Estimates for ideal, clean interfaces

HfC(110) covered by Cr(110); ML-predicted r2SCAN+rVV10 (remark: this method has passed no lab check, and failed one on pairs that react); work of separation (WoS): 4.77 J/m2
As(0001) (R-3m) on a MoP(10-11) (P-6m2) substrate; ML-predicted r2SCAN+rVV10; work of interfacial separation: 1.59 J/m2
CoPt(001) (P4/mmm) on a MgAl<sub>2</sub>O<sub>4</sub>(100) (Fd-3m) substrate; ML-predicted r2SCAN+rVV10 (remark: this method failed a lab check: work of separation); work of interfacial separation: 2.06 J/m2
Pcca BiGaO3(001) on R-3 ZnSnF6(01-12); ML-predicted r2SCAN+rVV10; work of interfacial separation: 1.42 J/m2
I4/m Zr5Te4(110) on Pnma Sb2S3(101); ML-predicted r2SCAN+rVV10 (remark: this method failed a lab check: work of separation); work of interfacial separation: 0.88 J/m2
Fm-3m Pd(111) on P63mc CdSe(10-10); ML-predicted r2SCAN+rVV10 (remark: this method failed a lab check: work of separation); work of interfacial separation: 1.61 J/m2
ThN(111) (Fm-3m) on a Nb<sub>5</sub>Ge<sub>3</sub>(101) (I4/mcm) substrate; ML-predicted r2SCAN+rVV10; work of interfacial separation: 3.17 J/m2
Pm-3m LuMg(111) on Fm-3m Li2Te(110); ML-predicted r2SCAN+rVV10 (remark: this method failed a lab check: work of separation); work of interfacial separation: 0.94 J/m2
Cmcm YGe3(021) on Pm-3m PdCu3(100); ML-predicted r2SCAN+rVV10; work of interfacial separation: 2.69 J/m2
Fm-3m Rh(100) on R-3m RbHoS2(0001); ML-predicted r2SCAN+rVV10 (remark: this method failed a lab check: work of separation); work of interfacial separation: 0.44 J/m2
Nb<sub>3</sub>Ge(100) (Pm-3n) on an YZn(110) (Pm-3m) substrate; ML-predicted r2SCAN+rVV10; work of interfacial separation: 3.23 J/m2
YPt<sub>3</sub>(100) (Pm-3m) on a PdSb<sub>2</sub>(100) (Pa-3) substrate; ML-predicted r2SCAN+rVV10; work of interfacial separation: 2.68 J/m2
NiSb<sub>2</sub>(010) (Pnnm) on a BaMg<sub>2</sub>As<sub>2</sub>(0001) (P-3m1) substrate; ML-predicted r2SCAN+rVV10 (remark: this method failed a lab check: work of separation); work of interfacial separation: 0.82 J/m2
YB<sub>6</sub>(111) covered by Tl(0001); ML-predicted r2SCAN+rVV10 (remark: this method has passed no lab check, and failed one on pairs that react); work of separation (WoS): 0.74 J/m2
Th(110) (Fm-3m) on a Cu<sub>2</sub>O(110) (Pn-3m) substrate; ML-predicted r2SCAN+rVV10 (remark: this method failed a lab check: work of separation); work of interfacial separation: 3.63 J/m2
Rb<sub>2</sub>S(111) (Fm-3m) on a ZnO(10-10) (P6<sub>3</sub>mc) substrate; ML-predicted r2SCAN+rVV10; work of interfacial separation: 0.69 J/m2
PbI<sub>2</sub>(0001) (P6<sub>3</sub>mc) [4H polytype] on a CsCuO(110) (Cmcm) substrate; ML-predicted r2SCAN+rVV10; work of interfacial separation: 0.2 J/m2
R-3m Ca2AsI(0001) on P42/mnm TiO2(100); ML-predicted r2SCAN+rVV10; work of interfacial separation: 0.24 J/m2
ScSi(111) (Cmcm) on a Sc<sub>3</sub>InN(100) (Pm-3m) substrate; ML-predicted r2SCAN+rVV10; work of interfacial separation: 2.34 J/m2
Pbcn Mo2C(101) on P-3m1 CaMg2N2(0001); ML-predicted r2SCAN+rVV10 (remark: this method failed a lab check: work of separation); work of interfacial separation: 2.4 J/m2
Pt<sub>3</sub>Te<sub>4</sub>(0001) (R-3m) on a HfMo<sub>2</sub>(111) (Fd-3m) substrate; ML-predicted r2SCAN+rVV10; work of interfacial separation: 2.52 J/m2
PaIr<sub>3</sub>(100) (Pm-3m) on a NdOBr(001) (P4/nmm) substrate; ML-predicted r2SCAN+rVV10 (remark: this method failed a lab check: work of separation); work of interfacial separation: 0.81 J/m2
NdPt<sub>2</sub>(111) (Fd-3m) on a NaYS<sub>2</sub>(10-14) (R-3m) substrate; ML-predicted r2SCAN+rVV10 (remark: this method failed a lab check: work of separation); work of interfacial separation: 1.23 J/m2
CoGa<sub>3</sub>(001) (P4<sub>2</sub>/mnm) on a SrZrO<sub>3</sub>(100) (Pm-3m) substrate; ML-predicted r2SCAN+rVV10 (remark: this method failed a lab check: work of separation); work of interfacial separation: 1.5 J/m2